Estimated by a model fitted to DFT

ZrO2, Y_int in the +3 charge state, tetragonal by ML-estimated r2SCAN -> activation energy for migration 2.43 eV